Throughout this document, values are a machine-learned model's estimates of what the named functional would produce, not calculations or measurements. Some random noise has been added.

The short answer is that the surrogate r2SCAN relaxed work of adhesion for the Au(111)/Ti-ended 211 MAX-type Ti2SC(0001) interface after the addition of 14.5 atoms of O per square nanometre (remark: not checked against measurements) is 0.1 J/m².
The short answer is that the surrogate HSE06 defect-pair binding energy (all species neutral, positive for attraction) for the nearest-neighbour pair of the Pd interstitial and the V_O defect in Hf0.5Zr0.5O2 in hafnia's polar orthorhombic form, with Hf and Zr in alternate (001) planes is 3.49 eV.
Applied to the Ag(001)/SnO2(101) (rutile structure) interface after the addition of 3.7e14 S atoms per square centimetre (remark: this method failed a lab check: a work of adhesion's change between two substrates), surrogate r2SCAN+rVV10 gives the relaxed film-substrate work of separation as about 0.9 J/m2.
Our surrogate HSE06 estimate of the incremental binding energy (separate cluster and interstitial minus the combined complex, all neutral) for Cu at an interstitial site attached to a vacancy decorated with three B on adjacent substitutional sites in Si (Fd-3m) is 2.7 eV.
The short answer is that the surrogate r2SCAN work of separation (relaxed separated slabs minus the joined interface, per unit area, with the impurity on its preferred side) for an interface holding 5.9e14 C atoms per square centimetre between Cu3Au(111) and VB(101) (CrB structure) (remark: not checked against measurements) is 2.3 J/m².
In the case of the Rh(001)/ZrO2(100) (polar orthorhombic hafnia structure) boundary decorated with N at 1.9 atoms per nm² (remark: this method failed a lab check: a work of adhesion's change between two substrates), the relaxed separation work from surrogate r2SCAN+rVV10 is 1.4 J/m2.
For an extra Cr atom between lattice sites held at a single Be3V defect in germanium, we find the surrogate HSE06 sequential binding energy (energy with which the preformed neutral cluster holds one further neutral interstitial) to be about 2.04 eV.
According to surrogate HSE06, the binding energy (neutral pair relative to its separate neutral parts, positive if bound) for BN (P63/mmc) with one Zn atom in an interstitial position sitting right next to a single C atom replacing N equals 5.0 eV.
With surrogate HSE06, the binding energy (separated minus paired, all defects neutral) for a pair of adjacent defects in SiGe, ordered as zinc blende (the real alloy is random) comprising substitutional Zn on the Ge site and the Na_i defect is about 1.52 eV.
We report the surrogate r2SCAN+rVV10 separation energy per unit area (after relaxation, impurity kept on the side that minimizes the energy) for the Y(0001)/HfO2(210) (polar orthorhombic hafnia structure) junction incorporating H impurities at 9.6e14 cm⁻² (remark: this method failed a lab check: a work of adhesion's change between two substrates) as 2.2 J/m².
For the defect-pair binding energy (all species neutral, positive for attraction) of the Br-on-Si substitution paired with Zn on a host lattice site at nearest-neighbour distance in silicon, surrogate HSE06 yields 2.8 eV.
With exchange and correlation described by surrogate r2SCAN, the relaxed work of separation for Sn(100) in contact with LiF(001) (rock salt structure) across an interface containing F impurities at 9.9e14 cm⁻² (remark: not checked against measurements) is 0.2 J/m2.
The surrogate HSE06 neutral complex binding energy for the nearest-neighbour configuration of interstitial Co and the Mo_i defect in zinc-blende ZnTe is 2.1 eV.
The surrogate r2SCAN prediction for the interface segregation energy of a single P atom replacing Ge in the interfacial region of Pd5B2/Ge(111) (remark: an idealized interface) is -0.72 eV.
